* triclinic Ba2GeO4 in #2: ML-r2SCAN B0 66 GPa
* Cu(Sb) alloy at 450 K: ML-r2SCAN segregation free energy at grain boundaries (ΔF_seg) -0.75 eV
* cubic Y8NiFe6VO24 in #221: ML-r2SCAN, quasi-harmonic to first order average linear CTE at room temperature (r2SCAN) 10.3 10⁻⁶/K
* amorphous Ni55Si36Nb9 oxide: ML-r2SCAN+rVV10 (remark: a learned potential made the glass) gravimetric density 3.91 g/cm3
* Mg2MnVO4 in I-4m2: ML-r2SCAN+U hole effective mass mp* 4.3 mₑ
* monoclinic BaIr2O4 in #8: ML-r2SCAN shear modulus of elasticity 42.7 GPa
* chalcopyrite CuBS2 (103) covered by zinc-blende BeTe (110): ML-r2SCAN+rVV10 with HSE06 band edges barrier height for holes going from BeTe to CuBS2 0.61 eV
* LaLuO3/SrHfO3 on KNbO3(001): an ML model of a dielectric-dependent hybrid+SOC (remark: this method failed a lab check) barrier height for electrons going from LaLuO3 to SrHfO3 -1.15 eV
* VSe2/1L-GeSe: ML-r2SCAN+rVV10 with HSE06 band edges (remark: this method failed a lab check) φBn 1.68 eV
* interface of GaAs with AlAs0.875P0.125 on ZnSe0.3125Te0.6875(110): ML-HSE06+SOC (remark: this method failed a lab check) barrier height for electrons going from GaAs to AlAs0.875P0.125 0.65 eV
* triclinic Bi23AlGe2O40 in #1: ML-r2SCAN ε_elec from r2SCAN 5.38
* Ia-3 Lu2O3(100) on Pnnm RuSb2(110): ML-r2SCAN+rVV10 (remark: this method failed a lab check) work of separation per unit area 1.04 J/m²
* orthorhombic AlTi12Ga12 in #47: ML-r2SCAN shear modulus of elasticity 81 GPa
* tetragonal Ti4FeSb2 in #140, (110) face: ML-RPBE E_ads(H) from RPBE -0.86 eV
* triclinic Co4NiRh in #1, (110) face: ML-PBEsol workfunction 4.75 eV
* Cr26Mo3W3 in I41/a, neutral Cr vacancy, Cr-rich: ML-r2SCAN energy of formation 1.91 eV
* interface of In0.1875Ga0.8125As with In0.625Ga0.375As0.8125P0.1875 on GaAs(110): ML-HSE06+SOC (remark: this method failed a lab check) barrier height for holes going from In0.1875Ga0.8125As to In0.625Ga0.375As0.8125P0.1875 -0.08 eV
* interface of Hg0.125Zn0.5Cd0.375S with Al0.1875Ga0.8125As0.75Sb0.25 on GaAs(001): ML-HSE06+SOC (remark: this method failed a lab check) barrier height for electrons going from Hg0.125Zn0.5Cd0.375S to Al0.1875Ga0.8125As0.75Sb0.25 0.59 eV
* orthorhombic YAlN2 in #33, (100) face: ML-r2SCAN ionization potential (IP) 3.35 eV
* MgPd/InGaAs2 (110) interface: ML-r2SCAN with HSE06 band edges (remark: this method failed a lab check) φBn -0.08 eV
* Co (0001) on SrF2 (110): ML-r2SCAN+rVV10 with HSE06 band edges φBn 3.85 eV
* R-3m KErS2(0001) on F-43m InP(111)B, fit 2: ML-r2SCAN+rVV10 with HSE06 band edges (remark: 4f levels left out) barrier height for holes going from KErS2 to InP -0.97 eV
* CrGaSe2S in C2/c: ML-r2SCAN estimated VBM–CBM gap 1.11 eV
* trigonal HfSe2 (0001) covered by Ruddlesden-Popper Ba2ZrS4 (001): ML-r2SCAN+rVV10 with HSE06 band edges barrier height for holes going from Ba2ZrS4 to HfSe2 0.29 eV